Rough figures, taken from calculations and perturbed at random.

What does approximate HSE06 give for the pairing energy for Fermi energy at mid-gap (positive means attraction) of the complex formed by Ga-site Be and N-site As in hexagonal GaN (remark: As_N–Be_Ga can rearrange into a lower defect)? 0.5 eV.
If approximate HSE06 is used for the complex formed by O-site N and Sn-site In in rutile SnO<sub>2</sub> (remark: In_Sn–N_O(+4) may not be converged; N_O(+5) can rearrange into a lower defect; N_O(+5) may not be converged; the host may rearrange around N_O(+5)), the resulting pairing energy for Fermi energy at the valence band edge (positive means attraction) is about 2.61 eV.
For the complex formed by an O vacancy defect and Y-site Si in cubic Y<sub>2</sub>O<sub>3</sub>, approximate r2SCAN gives the pairing energy for Si<sub>Y</sub><sup>+1</sup> + v<sub>O</sub><sup>+1</sup> ⇌ (Si<sub>Y</sub>–v<sub>O</sub>)<sup>+2</sup> (positive means attraction) as 0.4 eV.
The value we adopt for the approximate HSE06 pairing energy for F<sub>O</sub><sup>-1</sup> + Hf<sub>Al</sub><sup>-1</sup> ⇌ (F<sub>O</sub>–Hf<sub>Al</sub>)<sup>-2</sup> (positive means attraction) of F on O's site next to Hf on Al's site in alpha-Al2O3 (R-3c) is 2.42 eV.
The predicted pairing energy for Fermi energy at the conduction band edge (positive means attraction) for N on Si's site next to interstitial C in diamond cubic Si (Fd-3m), using approximate HSE06, is 2.97 eV.
For the complex formed by Si-site Be and Si-site B in 4H-SiC (P6<sub>3</sub>mc, #186), the approximate r2SCAN pairing energy for B<sub>Si</sub><sup>-1</sup> + Be<sub>Si</sub><sup>-1</sup> ⇌ (B<sub>Si</sub>–Be<sub>Si</sub>)<sup>-2</sup> (positive means attraction) is about -0.57 eV.
If approximate HSE06 is used for the complex formed by a W vacancy defect and S-site O in 2H-WS<sub>2</sub>, the resulting pairing energy for Fermi energy at mid-gap (positive means attraction) is about 0.81 eV.
With exchange and correlation described by approximate HSE06, the pairing energy for Fermi energy at the conduction band edge (positive means attraction) for the complex formed by Hf-site Ta and Hf-site La in orthorhombic HfO<sub>2</sub> (Pca2<sub>1</sub>, #29) (remark: some electrons of La_Hf–Ta_Hf(-6) may be the host's own; La_Hf–Ta_Hf(-6) may not be converged; some electrons of Ta_Hf(-5) may be the host's own; Ta_Hf(-5) may not be converged) is -0.4 eV.
According to approximate r2SCAN, the pairing energy for Cd<sub>Ga</sub><sup>-1</sup> + Mg<sub>Ga</sub><sup>-1</sup> ⇌ (Cd<sub>Ga</sub>–Mg<sub>Ga</sub>)<sup>-2</sup> (positive means attraction) for the complex formed by Ga-site Mg and Ga-site Cd in wurtzite GaN equals about 0.00 eV.
With approximate r2SCAN, the pairing energy for C<sub>O</sub><sup>-2</sup> + Ta<sub>Zr</sub><sup>+1</sup> ⇌ (C<sub>O</sub>–Ta<sub>Zr</sub>)<sup>-1</sup> (positive means attraction) for the complex formed by Zr-site Ta and O-site C in monoclinic ZrO<sub>2</sub> (P2<sub>1</sub>/c, #14) is about 1.0 eV.
Within the approximate PBE0 approximation, the pairing energy for Mg<sub>Sc</sub><sup>-1</sup> + v<sub>Sc</sub><sup>+1</sup> ⇌ (Mg<sub>Sc</sub>–v<sub>Sc</sub>)<sup>0</sup> (positive means attraction) for the complex formed by a Sc vacancy defect and Sc-site Mg in cubic Sc<sub>2</sub>O<sub>3</sub> (Ia-3, #206) (remark: the host may rearrange around v_Sc(+1)) takes the value 0.84 eV.
